These calculated values have been blurred a little, so none is exact

rhombohedral LaAlO3, Ag on interstitial sites with charge +2, unpaired electrons: 1 by approximate r2SCAN -> migration barrier (in all three dimensions) 1.83 eV
WS2 (P63/mmc), H interstitial, q = -1, bulk 2H by approximate r2SCAN (remark: r2SCAN's barrier changed by -0.10 eV from the smaller supercell to the larger, so it may not be converged in the cell's size) -> activation energy for migration (within the (0 0 1) plane) 0.56 eV
β-Si3N4, Ar(i) [0] by approximate HSE06 -> energy barrier for diffusion (excluding formation) (along [0 0 1]) 0.18 eV
Ga2O3 (C2/m), antimony migration by the interstitial mechanism, β-phase, charge +3 by approximate r2SCAN -> kinetic barrier to long-range diffusion (along [0 1 0]) 0.86 eV
InGaAs2 (P-4m2), Mn_i(+2), ordered zinc-blende, unpaired electrons: 5 by approximate r2SCAN -> energy barrier for diffusion (excluding formation) (within the (0 0 1) plane) 1.07 eV
wurtzite GaN, interstitial Br atoms [-1] by approximate r2SCAN -> rate-limiting migration barrier (in all three dimensions) 1.39 eV
CaF2 (Fm-3m), -2 state of Cu_Ca + V_Ca complex, fluorite-type, unpaired electrons: 1 by approximate HSE06 -> migration barrier (in all three dimensions) 1.73 eV
litharge-type SnO, 0 state of S_O bound to a nearest-neighbour O vacancy by approximate r2SCAN (remark: The lowest form's or the saddle's largest moves, in the smaller cell and then in HSE06, add up to over 0.8 Å, so HSE06's value is less sure) -> migration barrier (within the (0 0 1) plane) 1.4 eV